Surrogate-model predictions

Crystal; Method; Remark; Interfacial work of separation [J m⁻²]
cubic Mg2Ge(110)/cubic Rb2Se(110) stack; ML-estimated r2SCAN+rVV10; -; 0.68
cubic Laves phase MgCu2(111)/body-centered cubic Na(110) stack; ML-estimated r2SCAN+rVV10; -; 1.39
Cmcm BaPdS2(010) on I41/amd BaCu2O2(100); ML-estimated r2SCAN+rVV10; -; 0.95
P42/mnm RuO2(100) on Pm-3m PdCu3(110); ML-estimated r2SCAN+rVV10; -; 1.98
hexagonal C(0001)/vacancy-ordered double perovskite Cs2ZrCl6(111) stack; ML-estimated r2SCAN+rVV10; this method failed a lab check: work of separation; 0.26
orthorhombic Na2S5(110)/cubic MgAl2O4(110) stack; ML-estimated r2SCAN+rVV10; -; 0.77
I-4 ZnIn2Te4(100) on F-43m ScNiSb(100); ML-estimated r2SCAN+rVV10; -; 1.35
hexagonal Tb(0001)/cubic TiN(100) stack; ML-estimated r2SCAN+rVV10; -; 2.4
P63/mmc Tl(0001) on Pnma MoGe2(001); ML-estimated r2SCAN+rVV10; -; 1.81
P-3m1 Sm2O2S(0001) on P-3m1 SrMg2As2(0001); ML-estimated r2SCAN+rVV10; -; 0.86
W(110) on HfSi2(111) (C49 structure); ML-estimated r2SCAN+rVV10; this method has passed no lab check, and failed one on pairs that react; 4.37
cubic La(111)/monoclinic Ir4Si5(10-1) stack; ML-estimated r2SCAN+rVV10; -; 3.39
rhombohedral Ni3Se2(10-11)/cubic GaSb(100) stack; ML-estimated r2SCAN+rVV10; this method failed a lab check: work of separation; 1.28
hexagonal Tc(0001)/hexagonal NbAu2(10-10) stack; ML-estimated r2SCAN+rVV10; -; 5.24
Pd(001)–Ta-terminated Ta2N(0001) (ε-Fe2N structure) interface; ML-estimated r2SCAN+rVV10; this method has passed no lab check, and failed one on pairs that react; 5.96
Fm-3m Ag(100) on Pm-3m HoTl(111); ML-estimated r2SCAN+rVV10; -; 1.87
cubic LaB6(111)/cubic ScSb(100) stack; ML-estimated r2SCAN+rVV10; -; 0.96
Sr(001)–LaB6(111) (calcium hexaboride structure) interface; ML-estimated r2SCAN+rVV10; this method has passed no lab check, and failed one on pairs that react; 1.28
D03 Fe3Si(110)/hexagonal Zr(0001) stack; ML-estimated r2SCAN+rVV10; -; 3.88
hexagonal LiPd(0001)/NaCl-type LaBi(100) stack; ML-estimated r2SCAN+rVV10; -; 1.78
α-Al(110)/cubic Mo3Ga(111) stack; ML-estimated r2SCAN+rVV10; -; 4.02
Pnnm Ti2Se(100) on Fm-3m TiN(100); ML-estimated r2SCAN+rVV10; -; 1.82
trigonal Ti2O(10-10)/orthorhombic Sr3P4(010) stack; ML-estimated r2SCAN+rVV10; this method failed a lab check: work of separation; 2.6
Cu(111) on Al2O3(100) (β-gallia structure); ML-estimated r2SCAN+rVV10; this method failed a lab check: a work of adhesion's change between two substrates; 0.54